# A fitted model's guesses for materials that may not exist

Formula & Symmetry & Method & Estimated direct-gap volume deformation potential aV [eV] \\
\hline
BaGe₂MoW₂O₁₄ & No. 8 & ML-r2SCAN+U & -1.10 \\
Au₁₂H₂₂CaO₁₄ & No. 1 & ML-r2SCAN+rVV10 & 2.21 \\
YbSiF7 & P21 & ML-r2SCAN & -0.80 \\
InScO₃ & No. 74 & ML-r2SCAN & -5.60 \\
Ru8H34Al2N6O16V4 & P-1 & ML-r2SCAN+rVV10 & 0.38 \\
Na₂MnTeO₆ & No. 146 & ML-r2SCAN+U & -2.81 \\
Zn4SnPb3O8 & P-1 & ML-r2SCAN & 1.88 \\
P₅AgS₈ & No. 5 & ML-r2SCAN & 1.59 \\
K₂LiPSe₄ & No. 2 & ML-r2SCAN & 0.63 \\
N₁₂H₁₈ & No. 2 & ML-r2SCAN+rVV10 & -0.59 \\
ordered ScWBr₀.₅Cl₀.₅O₄ & No. 63 & ML-r2SCAN & 0.22 \\
K₂Na₂RuWO₈ & No. 4 & ML-r2SCAN & 0.11 \\